Q: What does ML-DFT (r2SCAN) give for the (0 0 1) Cu2CdGeO4 surface (I-42m, no. 121)?
A: The surface energy σ is 0.47 J m-2.

Q: What does ML-r²SCAN+rVV10 give for ordered Na0.5K0.5TlI2 (P2/m, no. 10)?
A: The E_form is -1.13 eV atom⁻¹.

Task: estimate the ML-r²SCAN+rVV10 with HSE06 band edges result for GaS(0001) (P63/mmc)/LiI(111) (Fm-3m).
Answer: band offset VBM(film) − VBM(substrate) -0.56 eV

Task: estimate the ML-DFT (r2SCAN) result for the (2 0 1) La3YSn12 surface (P4/mmm, no. 123).
Answer: workfunction 3.72 eV

Task: estimate the ML-RPBE result for the (0 0 1) Zr5OsPt2 surface (Amm2, no. 38).
Answer: O adsorption energy (RPBE) -2.78 eV

Q: What does ML-r²SCAN+rVV10 with HSE06 band edges give for VTe2/WSSe monolayer (Se side down) (remark: this method failed a lab check)?
A: The barrier height Φ_Bn is 1.49 eV.

Task: estimate the ML-r²SCAN+rVV10 result for HfAlBi3Pt3S14 (R3, no. 146).
Answer: CBM effective mass 0.77 m0

Q: What does ML-r²SCAN+rVV10 with HSE06 band edges give for Au(100)/PtSe2 monolayer (remark: this method failed a lab check)?
A: The barrier height Φ_Bn is 0.86 eV.

Q: What does ML-DFT (r2SCAN) give for BrS4 (Cc, no. 9)?
A: The ion-clamped dielectric constant (r²SCAN) is 4.47.

Q: What does ML-DFT (r2SCAN) give for K9Rb3AsP3O12 (C2/m, no. 12)?
A: The ε_s is 8.3.

Q: What does ML-r²SCAN+rVV10 give for Na2Cd3O4 (Pnma, no. 62)?
A: The CBM effective mass is 0.217 m0.

Task: estimate the ML-r²SCAN+rVV10 result for Cs3Bi2Br9 (Pnma, no. 62).
Answer: ε_s 10.0

Task: estimate the ML-DFT (r2SCAN) result for the (10-17) La2ZrO5 surface (R-3m, no. 166) (from the bulk band edges).
Answer: ionization energy 5.79 eV

Task: estimate the ML-hybrid DFT (HSE06) result for the (1 0 1) SrCuSeF surface (P4/nmm, no. 129) (from the bulk band edges).
Answer: ionization energy 4.12 eV

Q: What does ML-r²SCAN+rVV10 give for KMgF3(100) (Pm-3m)/AlGaP2(001) (P-4m2) [zincblende (100)] (remark: this method failed a lab check)?
A: The work of separation per unit area is 0.69 J m-2.

Task: estimate the ML-DFT (r2SCAN) result for Cu2Te2O5Cl2 (P-4, no. 81).
Answer: E_form -0.94 eV atom⁻¹

Q: What does ML-r²SCAN+rVV10 with HSE06 band edges give for SrMg2N2(0001) (P-3m1)/Si(100) (Fd-3m)?
A: The band offset VBM(film) − VBM(substrate) is -0.94 eV.

Task: estimate the ML-r²SCAN and HSE06 result for Hg3SrZr2O9 (C2/c, no. 15).
Answer: electronic part of the relative permittivity (ε_el) 4.91

Q: What does ML-DFT (r2SCAN) give for a-SiO2/(Ti,Pa)O_x/a-HfO2 (Ti:Pa = 75:25 in the interlayer) (remark: a learned potential made the glass; this method failed a lab check; the HfO2 is largely crystalline)?
A: The Vth change is -0.118 V.

Q: What does an ML model of a dielectric-dependent hybrid + SOC give for β-Al0.75Ga1.25O3/β-AlGaO3 on β-AlIn0.25Ga0.75O3(001) (remark: this method failed a lab check)?
A: The band offset VBM(first layer) − VBM(second layer) is 0.06 eV.

Q: What does ML-r²SCAN+rVV10 give for LiRa2SbSe (P-1)?
A: The E_form is -1.51 eV atom⁻¹.

Q: What does ML-RPBE give for the (11-20) Ca3Ni4Ge3Pd2Rh surface (P3m1, no. 156)?
A: The H adsorption energy (RPBE) is -0.59 eV.

Q: What does ML-r²SCAN+rVV10 with HSE06 band edges give for GaSb(110) (F-43m)/CdSe(110) (F-43m)?
A: The band offset VBM(film) − VBM(substrate) is 1.48 eV.

Q: What does an ML model of the study of adsorption in HSE06+D4 (starting from r²SCAN's structures) give for the (0 1 3) Sc2Mn7 surface (P1, no. 1)?
A: The H adsorption energy (HSE06+D4) is -1.09 eV.